According to ML-r2SCAN with HSE06's shift, melt-quenched amorphous Hf–Si–Y–Al–O (13.6 at.% Hf, 11.5 at.% Si, 6.6 at.% Y, 3.1 at.% Al and 65 at.% O) (remark: a learned potential made the glass; this method failed a lab check) has an estimated Tauc gap of 5.92 eV.
According to ML-r2SCAN with HSE06's shift, melt-quenched amorphous GeTeSe (atomic ratio Ge:Te:Se = 44:11:45) (remark: a learned potential made the glass; this method failed a lab check) has an estimated Tauc gap of 0.89 eV.
At the ML-r2SCAN with HSE06's shift level, amorphous Nb64Ti30Ta6 oxide (remark: a learned potential made the glass; this method failed a lab check) shows an estimated Tauc gap of 4.12 eV.
According to ML-r2SCAN with HSE06's shift, melt-quenched amorphous GaGe (atomic ratio Ga:Ge = 24:76) (remark: a learned potential made the glass; this method failed a lab check) has an estimated Tauc gap of 0.60 eV.
At the ML-r2SCAN with HSE06's shift level, melt-quenched amorphous SbSeS (atomic ratio Sb:Se:S = 11:48:41) (remark: a learned potential made the glass; this method failed a lab check) shows an estimated Tauc gap of 1.54 eV.
At the ML-r2SCAN with HSE06's shift level, melt-quenched amorphous BaSeS (atomic ratio Ba:Se:S = 18:79:3) (remark: a learned potential made the glass; this method failed a lab check) shows an estimated Tauc gap of 1.67 eV.
At the ML-r2SCAN with HSE06's shift level, melt-quenched amorphous AsTeSe (atomic ratio As:Te:Se = 37:12:51) (remark: a learned potential made the glass; this method failed a lab check) shows an estimated Tauc gap of 1.29 eV.
At the ML-r2SCAN with HSE06's shift level, melt-quenched amorphous Hf–Sr–Na–Si–O (25 at.% Hf, 5.3 at.% Sr, 5.7 at.% Na, 1.9 at.% Si and 62 at.% O) (remark: a learned potential made the glass; this method failed a lab check) shows an estimated Tauc gap of 5.56 eV.
According to ML-r2SCAN with HSE06's shift, melt-quenched amorphous InGeSbTe (atomic ratio In:Ge:Sb:Te = 14:10:11:65) (remark: a learned potential made the glass; this method failed a lab check) has an estimated Tauc gap of 0.63 eV.
At the ML-r2SCAN with HSE06's shift level, melt-quenched amorphous Si–Al–B–O–N (34.5 at.% Si, 2.3 at.% Al, 1.5 at.% B, 35.1 at.% O and 26.5 at.% N) (remark: a learned potential made the glass; this method failed a lab check) shows an estimated Tauc gap of 5.26 eV.
According to ML-r2SCAN with HSE06's shift, melt-quenched amorphous GeSiTeSe (atomic ratio Ge:Si:Te:Se = 14:5:28:53) (remark: a learned potential made the glass; this method failed a lab check) has an estimated Tauc gap of 1.15 eV.
At the ML-r2SCAN with HSE06's shift level, melt-quenched amorphous ZnTeSe (atomic ratio Zn:Te:Se = 8:76:16) (remark: a learned potential made the glass; this method failed a lab check) shows an estimated Tauc gap of 0.60 eV.
At the ML-r2SCAN with HSE06's shift level, melt-quenched amorphous GeSeS (atomic ratio Ge:Se:S = 41:19:40) (remark: a learned potential made the glass; this method failed a lab check) shows an estimated Tauc gap of 1.57 eV.
At the ML-r2SCAN with HSE06's shift level, melt-quenched amorphous Si–Na–O–N (30.1 at.% Si, 14.8 at.% Na, 29.7 at.% O and 25.3 at.% N) (remark: a learned potential made the glass; this method failed a lab check) shows an estimated Tauc gap of 4.90 eV.
At the ML-r2SCAN with HSE06's shift level, melt-quenched amorphous TaZrSe (atomic ratio Ta:Zr:Se = 49:31:20) (remark: a learned potential made the glass; this method failed a lab check) shows an estimated Tauc gap of 2.77 eV.
At the ML-r2SCAN with HSE06's shift level, melt-quenched amorphous GeSbTe (atomic ratio Ge:Sb:Te = 10:7:83) (remark: a learned potential made the glass; this method failed a lab check) shows an estimated Tauc gap of 0.53 eV.
According to ML-r2SCAN with HSE06's shift, melt-quenched amorphous Zr–Ti–Nb–O (15 at.% Zr, 13 at.% Ti, 4.6 at.% Nb and 67.4 at.% O) (remark: a learned potential made the glass; this method failed a lab check) has an estimated Tauc gap of 4.22 eV.
According to ML-r2SCAN with HSE06's shift, amorphous Co84Ti16 oxide (remark: a learned potential made the glass; this method failed a lab check) has an estimated Tauc gap of 3.76 eV.
At the ML-r2SCAN with HSE06's shift level, amorphous Ge51Si23Te16Se10 (remark: a learned potential made the glass; this method failed a lab check) shows an estimated Tauc gap of 0.63 eV.
At the ML-r2SCAN with HSE06's shift level, melt-quenched amorphous Hf–B–Y–O (18.2 at.% Hf, 16.7 at.% B, 1.5 at.% Y and 63.6 at.% O) (remark: a learned potential made the glass; this method failed a lab check) shows an estimated Tauc gap of 5.90 eV.
At the ML-r2SCAN with HSE06's shift level, melt-quenched amorphous Si–Zn–O (22.2 at.% Si, 16.7 at.% Zn and 61.1 at.% O) (remark: a learned potential made the glass; this method failed a lab check) shows an estimated Tauc gap of 4.32 eV.
According to ML-r2SCAN with HSE06's shift, melt-quenched amorphous Ti–Ge–P–O (26.2 at.% Ti, 3.3 at.% Ge, 3.3 at.% P and 67.2 at.% O) (remark: a learned potential made the glass; this method failed a lab check) has an estimated Tauc gap of 4.10 eV.
According to ML-r2SCAN with HSE06's shift, amorphous Hf91Pb9 oxide (remark: a learned potential made the glass; this method failed a lab check) has an estimated Tauc gap of 4.65 eV.
According to ML-r2SCAN with HSE06's shift, melt-quenched amorphous Ge–Al–B–O–N (29.3 at.% Ge, 8 at.% Al, 2.8 at.% B, 29.9 at.% O and 29.9 at.% N) (remark: a learned potential made the glass; this method failed a lab check) has an estimated Tauc gap of 3.55 eV.